Estimates for ideal, clean interfaces

We ran ML-estimated r2SCAN+rVV10 on P63/mcm Mn5Ge3(10-10) with a P4/nmm HfSiS(001) overlayer and found that its work of separation W_sep is 0.74 J m-2.

When P63/mmc Co(10-11) with a P-6m2 NbN(10-11) overlayer is calculated with ML-estimated r2SCAN+rVV10, the work of separation W_sep is 4.01 J m-2.

When Im-3m Ta(110) on P-3m1 CaMg2N2(10-11) is calculated with ML-estimated r2SCAN+rVV10 (remark: this method failed a lab check: work of separation), the work of separation W_sep is 1.53 J m-2.

When Fm-3m SrF2(110) with a Cmcm CaAg(001) overlayer is calculated with ML-estimated r2SCAN+rVV10 (remark: this method failed a lab check: work of separation), the work of separation W_sep is 0.9 J m-2.